These calculated values have been blurred a little, so none is exact

At the approximate hybrid DFT (HSE06) level, nitrogen at the oxygen position complexed with iron at the gallium position (N_O–Fe_Ga) in monoclinic gallia shows a binding energy (positive if they attract) (Fe_Ga(0) + N_O(-1) → Fe_Ga–N_O(-1)) of 0.01 eV. At the approximate hybrid DFT (HSE06) level, silicon at the aluminum position complexed with germanium at the aluminum position (Si_Al–Ge_Al) in sapphire (aluminium oxide) shows a binding energy (positive if they attract) (Ge_Al(-1) + Si_Al(-1) → Ge_Al–Si_Al(-2)) of 1.26 eV. At the approximate hybrid DFT (HSE06) level, O on Se's site next to P on Se's site in 2H-WSe2 (P63/mmc) shows a binding energy (positive if they attract) (O_Se(0) + P_Se(0) → O_Se–P_Se(0)) of 0.05 eV. According to approximate hybrid DFT (HSE06), P on Si's site next to a vacancy of C in 4H-SiC (P63mc) has a binding energy (positive if they attract) (P_Si(+1) + v_C(-2) → P_Si–v_C(-1)) of 1.86 eV. At the approximate DFT (r2SCAN) level, vacancy-assisted diffusion of substitutional sulfur on oxygen sites in rhombohedral lithium tantalate (#161) (2+ charge state) (remark: The lowest form's or the saddle's largest moves, in the smaller cell and then in HSE06, add up to over 0.8 Å, so HSE06's value is less sure) shows a migration barrier (within the (0 0 1) plane) of 1.9 eV. According to approximate hybrid DFT (HSE06), a native oxygen interstitial complexed with niobium at the zirconium position (Oᵢ–Nb_Zr) in monoclinic zirconium oxide (#14) (remark: Nb_Zr–O_i(+1) is lower with its parts further apart) has a transition level above valence band (+2/+1) of 1.39 eV. According to approximate hybrid DFT (HSE06), tin at the hafnium position complexed with lutetium at the hafnium position (Sn_Hf–Lu_Hf) in monoclinic hafnium dioxide has a binding energy (positive if they attract) (Lu_Hf(-1) + Sn_Hf(0) → Lu_Hf–Sn_Hf(-1)) of -0.09 eV. According to approximate hybrid DFT (HSE06), nitrogen at the oxygen position (N_O) in cubic yttrium(III) oxide (#206) has a transition level above valence band (+2/0) of 2.14 eV. According to approximate hybrid DFT (HSE06), the hydrogen interstitial complexed with zirconium at the silicon position (Hᵢ–Zr_Si) in quartz (silicon dioxide) (#154) has a transition level above valence band (+1/-1) of 5.16 eV. At the approximate hybrid DFT (HSE06) level, the oxygen interstitial complexed with a substitutional zinc dopant (Oᵢ–Zn_Si) in silicon shows a binding energy (positive if they attract) (between neutral defects) of 0.69 eV. At the approximate hybrid DFT (HSE06) level, manganese at the gallium position complexed with magnesium at the gallium position (Mn_Ga–Mg_Ga) in gallium(III) nitride shows a transition level below conduction band (+1/0) of 2.43 eV. At the approximate hybrid DFT (HSE06) level, a vacant silicon site complexed with an oxygen-on-nitrogen antisite defect (Va_Si–O_N) in sinoite (disilicon dinitride oxide) (remark: O_N–v_Si(-3) may not be converged; O_N–v_Si can rearrange into a lower defect; v_Si(-4) may not be converged; v_Si can rearrange into a lower defect) shows a binding energy (positive if they attract) (O_N(+1) + v_Si(-4) → O_N–v_Si(-3)) of 5.38 eV.